Neural-network predictions for materials that may not exist (not first-principles results):

Calculations on the Sb self-interstitial in K$_{3}$S$_{4}$Sb in Cmc2$_{1}$, #36 with ML-HSE06 (remark: further charges may be stable) yield a transition level ε(+1/0) measured from the VBM of 1.8 eV.
Calculations on a Si atom occupying a N lattice site in B$_{9}$MgN in R-3m, #166 with ML-r²SCAN with HSE06 band edges (remark: further charges may be stable) yield a transition level ε(+1/0) measured from the VBM of 1.1 eV.
Calculations on a Pd atom occupying a Sr lattice site in AgAsO$_{4}$Sr in Cmcm, #63 with ML-HSE06 (remark: further charges may be stable) yield a transition level ε(+1/0) measured from the VBM of 0.4 eV.
Calculations on an O atom occupying a Te lattice site in SSb$_{2}$Te$_{2}$ in R-3m, #166 with ML-r²SCAN+rVV10 with HSE06 band edges (remark: further charges may be stable) yield a transition level ε(+1/0) measured from the VBM of 0.0 eV.
Calculations on Yb on Ca's site in Ca6Sb2AsP in P21/c with ML-r²SCAN+rVV10 with HSE06 band edges (remark: further charges may be stable) yield a transition level ε(+1/0) measured from the VBM of 0.3 eV.
With ML-r²SCAN with HSE06 band edges, we obtain for a Li atom occupying a Mg lattice site in magnesium mercury sulfide (Mg$_{2}$HgS$_{3}$) in Fdd2, #43 (remark: further charges may be stable) a transition level ε(+1/0) measured from the VBM of 0.6 eV.
Calculations on a Br atom occupying a Te lattice site in Li$_{8}$N$_{2}$Te in I4$_{1}$md, #109 with ML-DD-RSH-CAM (remark: further charges may be stable) yield a transition level ε(+1/0) measured from the VBM of 2.8 eV.
Calculations on interstitial H in InGa7O12 in P-1 with ML-DD-RSH-CAM (remark: further charges may be stable) yield a transition level ε(+1/0) measured from the VBM of 5.4 eV.
With ML-DD-RSH-CAM, we obtain for a Pd antisite on the Zn site in strontium zinc palladium oxide (Sr$_{2}$ZnPdO$_{5}$) in Cmc2$_{1}$, #36 (remark: further charges may be stable) a transition level ε(+1/0) measured from the VBM of 2.2 eV.
With ML-DD-RSH-CAM, we obtain for C on Se's site in AgCuCdGeSe4 in I-4 (remark: further charges may be stable) a transition level ε(+1/0) measured from the VBM of 0.4 eV.
Calculations on Mg on Ga's site in GaVO4 in Cmcm with ML-DD-RSH-CAM (remark: further charges may be stable) yield a transition level ε(+1/0) measured from the VBM of 1.1 eV.
With ML-r²SCAN with HSE06 band edges, we obtain for the Y self-interstitial in AsO$_{4}$Y in I4$_{1}$/a, #88 (remark: further charges may be stable) a transition level ε(+1/0) measured from the VBM of 4.4 eV.
Calculations on the Si self-interstitial in CaP$_{2}$Si in I-42d, #122 with ML-HSE06 (remark: further charges may be stable) yield a transition level ε(+1/0) measured from the VBM of 1.2 eV.
With ML-HSE06, we obtain for an O atom occupying a S lattice site in In$_{2}$STe$_{2}$ in R3m, #160 (remark: further charges may be stable) a transition level ε(+1/0) measured from the VBM of 0.0 eV.
With ML-r²SCAN+rVV10 with HSE06 band edges, we obtain for a vacant As site in As$_{4}$BeMgSi$_{2}$ in I-4, #82 (remark: further charges may be stable) a transition level ε(+1/0) measured from the VBM of 0.5 eV.
Calculations on a Cl atom occupying a Se lattice site in Cd$_{4}$Se$_{3}$Te in Pmm2, #25 with ML-r²SCAN+rVV10 with HSE06 band edges (remark: further charges may be stable) yield a transition level ε(+1/0) measured from the VBM of 1.3 eV.
With ML-HSE06, we obtain for a Li antisite on the Zr site in Li$_{3}$MgNb$_{3}$O$_{24}$W$_{4}$Zr in Pmm2, #25 (remark: further charges may be stable) a transition level ε(+1/0) measured from the VBM of 0.9 eV.
With ML-r²SCAN+rVV10 with HSE06 band edges, we obtain for a P antisite on the Ga site in indium gallium phosphide (InGaP$_{2}$) in I-42d, #122 (remark: further charges may be stable) a transition level ε(+1/0) measured from the VBM of 1.1 eV.
With ML-DD-RSH-CAM, we obtain for a vacant N site in Au$_{4}$CdCl$_{2}$H$_{4}$N$_{2}$ in C2/m, #12 (remark: further charges may be stable) a transition level ε(+1/0) measured from the VBM of 0.9 eV.
With ML-r²SCAN+rVV10 with HSE06 band edges, we obtain for O on P's site in ZnCdGa2P6 in P-1 (remark: further charges may be stable) a transition level ε(+1/0) measured from the VBM of 1.0 eV.
Calculations on a Cl atom occupying an O lattice site in hexagonal InO$_{3}$Y in P6$_{3}$cm, #185 with ML-HSE06 (remark: further charges may be stable) yield a transition level ε(+1/0) measured from the VBM of 3.5 eV.
Calculations on the Ga self-interstitial in silver gallium sulfide (AgGaS$_{2}$) in R-3m, #166 with ML-r²SCAN with HSE06 band edges (remark: further charges may be stable) yield a transition level ε(+1/0) measured from the VBM of 1.0 eV.
With ML-HSE06, we obtain for Al vacancy in NaMgAlB26C6N20 in P312 (remark: further charges may be stable) a transition level ε(+1/0) measured from the VBM of 0.4 eV.
Calculations on a F atom occupying an O lattice site in O$_{7}$Si$_{2}$Y$_{2}$ in P2$_{1}$/m, #11 with ML-r²SCAN with HSE06 band edges (remark: further charges may be stable) yield a transition level ε(+1/0) measured from the VBM of 5.4 eV.
Calculations on a S atom occupying a P lattice site in zinc phosphide (ZnP$_{2}$) in I4$_{1}$22, #98 with ML-HSE06 (remark: further charges may be stable) yield a transition level ε(+1/0) measured from the VBM of 1.4 eV.
Calculations on a N atom occupying an O lattice site in GeO$_{8}$Sn$_{3}$ in Immm, #71 with ML-HSE06 (remark: further charges may be stable) yield a transition level ε(+1/0) measured from the VBM of 0.3 eV.
With ML-HSE06, we obtain for a vacant Ba site in Ba$_{2}$F$_{2}$O$_{9}$Ti$_{4}$ in C2/m, #12 (remark: further charges may be stable) a transition level ε(+1/0) measured from the VBM of 1.0 eV.
Calculations on the Ca self-interstitial in calcium zinc hydride (CaZnH$_{4}$) in Cmcm, #63 with ML-DD-RSH-CAM (remark: further charges may be stable) yield a transition level ε(+1/0) measured from the VBM of 4.3 eV.
Calculations on a N atom occupying an O lattice site in GaO$_{6}$SbSr$_{2}$ in I4/m, #87 with ML-HSE06 (remark: further charges may be stable) yield a transition level ε(+1/0) measured from the VBM of 1.3 eV.
Calculations on Gd vacancy in BaGdLuGeO6 in P4/nmm with ML-HSE06 (remark: further charges may be stable) yield a transition level ε(+1/0) measured from the VBM of 0.7 eV.
Calculations on the O self-interstitial in calcium titanium tungsten oxide (CaTi$_{2}$WO$_{8}$) in C2/m, #12 with ML-HSE06 (remark: further charges may be stable) yield a transition level ε(+1/0) measured from the VBM of 1.5 eV.
With ML-r²SCAN with HSE06 band edges, we obtain for the O self-interstitial in gallium niobium oxide (GaNbO$_{4}$) in I4$_{1}$/amd, #141 (remark: further charges may be stable) a transition level ε(+1/0) measured from the VBM of 1.4 eV.